Crystal, Space group, System, Theory, Remark, Result
(1 3 0) orthorhombic LaTh₃GaSb₉Pt₄ surface, "Cmmm, no. 65", -, an ML model of the study of adsorption in HSE06+D4 (starting from r2SCAN+rVV10's structures), -, ΔE_C* (HSE06+D4) 3.23 eV
hexagonal ZnHf₂O₅ (zinc hafnium oxide), "P6₃/mmc, no. 194", hafnium antisite on the oxygen site (HfO), ML-hybrid DFT (HSE06), further charges may be stable, (0/-) acceptor level above the valence band 4.01 eV
monoclinic Zn₄NiPbS₆ (zinc nickel lead sulfide), "P2₁/m, no. 11", fluorine on the sulfur site (FS), ML-hybrid DFT (HSE06), further charges may be stable, (+/0) donor level above the valence band 1.01 eV
tetragonal Sr₃YInAg₂F₂, "P4/m, no. 83", -, ML-DFT (r2SCAN), -, bulk modulus 46.5 GPa
Zr3Sb on amorphous Al2O3, -, -, ML-DFT (r2SCAN), a learned potential made the glass, rigid work of separation 1.72 J m-2
orthorhombic intermetallic RuTa, "Pnma, no. 62", -, ML-PBEsol with spin–orbit coupling, -, resistivity ρ at 300 K 62 μΩ-cm
a-Se₄₇S₃₁Sb₂₂, -, -, ML-r2SCAN+D3, a learned potential made the glass, estimated Eg (without band tails) 1.24 eV
monoclinic Ba₂Co₂ClF₇, "P2₁/m, no. 11", -, ML-r2SCAN+U and HSE06, -, static relative permittivity 10.4
SrCeN2, R-3m, -, ML-r2SCAN+rVV10, -, bulk modulus 125 GPa
trigonal Ni₃V₂S₈ (nickel vanadium sulfide), "P3̄m1, no. 164", -, ML-r2SCAN+rVV10, -, bulk modulus 34.9 GPa
Ga2SiSe, I-42d, interstitial Ge, "an ML model of the study of a defect (r2SCAN, against HSE06's band edges)", further charges may be stable, "E_form (mid-gap Fermi level, growth conditions favoring the defect) 3.16 eV"
tetragonal MgCr₅S₈ (magnesium chromium sulfide), "I4̄m2, no. 119", (1 1 6)-oriented surface, an ML model of the study of adsorption in HSE06 (starting from r2SCAN+rVV10's structures), -, HSE06 adsorption energy of O 0.63 eV
tetragonal NiSi₄N₄, "P4mm, no. 99", -, "ML-r2SCAN, quasi-harmonic to first order", -, r2SCAN-calculated average linear thermal expansivity at T = 300 K 3.5 ×10⁻⁶ K⁻¹
NaTaO3/La0.5Bi0.5LuO3 on BaHf0.25Ti0.75O3(001), -, -, an ML model of a dielectric-dependent hybrid with spin–orbit coupling, this method failed a lab check, electron barrier from the first layer into the second layer 0.88 eV
film of Sc₅Si₃ on BeTe(110), -, -, ML-DFT (r2SCAN), -, specific interfacial energy -0.13 J m-2
amorphous Al62Sc29Si9 oxide, -, -, ML-DFT (r2SCAN), a learned potential made the glass, ΔEf -3.26 eV/atom
trigonal intermetallic Ca₃CrIn₃Rh₁₀, "P321, no. 150", -, ML-DFT (r2SCAN), -, unscreened plasma frequency 2.53 eV
Ca3Cu2Mg2P4, P-3m1, -, ML-DFT (r2SCAN), -, high-frequency dielectric constant 9.1
rhombohedral SrHf(BO₃)₂, "R3̄c, no. 167", platinum on the boron site (PtB), ML-r2SCAN with HSE06 band edges, further charges may be stable, (+/0) donor level above the valence band 2.77 eV
tetragonal Ba₂YO₄ (barium yttrium oxide), "I4/mmm, no. 139", -, ML-DFT (r2SCAN), -, unscreened plasma frequency 1.58 eV
Ga₀.₉₃₇₅In₀.₀₆₂₅As/Sn₀.₁₂₅Ge₀.₈₇₅ on a (001) In₀.₁₂₅Al₀.₈₇₅P substrate, -, -, ML-HSE06 with spin–orbit coupling, this method failed a lab check, electron barrier from the first layer into the second layer -0.23 eV
Rb3Sb, P63/mmc, Sr on Rb's site, ML-r2SCAN+rVV10 with HSE06 band edges, further charges may be stable, (+/0) donor level above the valence band 0.58 eV
Au(110) [Fm3̄m]/Bi₂Te₃(0001) [R3̄m], -, -, ML-r2SCAN+rVV10, this method failed a lab check, separation work 0.89 J m-2
amorphous In59Te37Zn4 oxide, -, -, ML-DFT (r2SCAN), a learned potential made the glass, DC dielectric constant 16.8
orthorhombic Pb₂CdPtO₆ (lead cadmium platinum oxide), "Cmmm, no. 65", -, ML-hybrid DFT (HSE06), -, estimated band gap Eg 0.00 eV
tetragonal Nb₄Sb₂Mo₃O₂₁, "I4mm, no. 107", -, ML-DFT (r2SCAN), without LO-TO splitting, maximum zone-center phonon frequency (no LO-TO splitting) 908 cm-1
(1 1 0) orthorhombic Fe₂GeO₅ surface, "Pnnm, no. 58", from the bulk band edges, ML-DFT (r2SCAN), -, VBM depth below vacuum 8.12 eV
triclinic HfTiCo₂Cu₂Te₄S₄, "P1̄, no. 2", -, ML-hybrid DFT (HSE06), -, estimated band gap Eg 0.13 eV
monoclinic Rb₂NiPt₂O₆ (rubidium nickel platinum oxide), "C2/m, no. 12", -, ML-r2SCAN+U, -, mh* 6.5 mₑ
triclinic MgSn₂O₅ (magnesium tin oxide), "P1̄, no. 2", "neutral tin vacancy (VSn), Sn-rich", ML-DFT (r2SCAN), -, formation energy E_f 9.57 eV
(1 1 1̄) monoclinic SrGe₂O₅ surface, "C2/c, no. 15", from the bulk band edges, ML-DFT (r2SCAN), -, VBM depth below vacuum 6.52 eV
monoclinic BaAcZrScNb₆O₂₁, "P2₁, no. 4", at T = 300 K, ML-DFT (r2SCAN), -, kL (no isotope scattering) 1.63 W/m·K